{"compound": "Cs2HgO2(101) deposited on CaNb2O4(100)", "method": "ML-r²SCAN+rVV10 with HSE06 band edges", "valence band offset of Cs2HgO2 with respect to CaNb2O4 [eV]": -2.53}
{"compound": "Ag2ZnSiS4(010) deposited on SeO2(100)", "method": "ML-r²SCAN+rVV10 with HSE06 band edges", "valence band offset of Ag2ZnSiS4 with respect to SeO2 [eV]": 2.95}
{"compound": "SrZnO2(001) deposited on LiTa3O8(110)", "method": "ML-r²SCAN+rVV10 with HSE06 band edges", "valence band offset of SrZnO2 with respect to LiTa3O8 [eV]": 1.28}
{"compound": "Fd-3m Si(100) on Fd-3m Si(111)", "method": "ML-r²SCAN+rVV10 with HSE06 band edges", "valence band offset of the film with respect to the substrate [eV]": 0.02}